Mg3Ti5O16B4 in P1 by ML-r2SCAN+U => Poisson coefficient 0.309
KRb7Zn4O12 in R-3m by ML-r2SCAN+U shifted to the HSE06 gap => Abbe number V_d 18.4
Ni7InP2 in I4/mmm by ML-r²SCAN => negative of the ratio of the real to the imaginary part of the permittivity at 633 nm 0.33
Ni2Ca in Pa-3 by ML-r2SCAN+rVV10 => first-moment Debye temperature 334 K